Estimates for ideal, clean interfaces

cubic TaN(100)/orthorhombic perovskite LaCrO3(001)
functional: estimated r2SCAN+rVV10
remark: this method failed a lab check: work of separation
work of separation: 2.12 J/m^2

CuZn(110) on WSi2(101) (molybdenum disilicide structure)
functional: estimated r2SCAN+rVV10
remark: this method has passed no lab check, and failed one on pairs that react
work of separation: 2.9 J/m^2

trigonal Cs2PtC2(10-10)/hexagonal ZnO(11-20)
functional: estimated r2SCAN+rVV10
work of separation: 0.58 J/m^2

hexagonal HfB2(10-11)/cubic GaN(100)
functional: estimated r2SCAN+rVV10
remark: this method failed a lab check: work of separation
work of separation: 4.72 J/m^2

cubic PtSn2(111)/tetragonal MgF2(100)
functional: estimated r2SCAN+rVV10
remark: this method failed a lab check: work of separation
work of separation: 0.26 J/m^2

monoclinic HfTe3(001)/orthorhombic FeP2(101)
functional: estimated r2SCAN+rVV10
remark: this method failed a lab check: work of separation
work of separation: 0.89 J/m^2

cubic CdS(100)/cubic CaSe(100)
functional: estimated r2SCAN+rVV10
work of separation: 0.86 J/m^2

cubic ZnSe(110)/rhombohedral CdCl2(0001)
functional: estimated r2SCAN+rVV10
work of separation: 0.14 J/m^2